4H SiC(11-20) on top of tetragonal SnO2(101) by ML-r2SCAN+rVV10 with HSE06 band edges → valence band lineup (SiC measured from SnO2) 1.78 eV
F-43m BeTe(111)B on Ia-3 In2O3(100) by ML-r2SCAN+rVV10 with HSE06 band edges → valence band lineup (BeTe measured from In2O3) 2.61 eV
orthorhombic perovskite KNbO3(010) on top of cubic Ge(110) by ML-r2SCAN+rVV10 with HSE06 band edges → valence band lineup (KNbO3 measured from Ge) -3.73 eV
trigonal SiO2(10-10) on top of tetragonal Ba3SiO5(001) by ML-r2SCAN+rVV10 with HSE06 band edges → valence band lineup (SiO2 measured from Ba3SiO5) -3.93 eV
Fm-3m PbSe(111) on R-3m Bi2Se3(0001) by ML-r2SCAN+rVV10 with HSE06 band edges → valence band lineup (PbSe measured from Bi2Se3) 1.31 eV
cubic GaN(110) on top of cubic Rb2Se(111) by ML-r2SCAN+rVV10 with HSE06 band edges → valence band lineup (GaN measured from Rb2Se) -0.88 eV
rhombohedral MgTiO3(01-12) on top of monoclinic V2O5(001) by ML-r2SCAN+rVV10 with HSE06 band edges → valence band lineup (MgTiO3 measured from V2O5) 1.40 eV
tetragonal La2Pd2O5(110) on top of chalcopyrite AgAlTe2(103) by ML-r2SCAN+rVV10 with HSE06 band edges → valence band lineup (La2Pd2O5 measured from AgAlTe2) -1.04 eV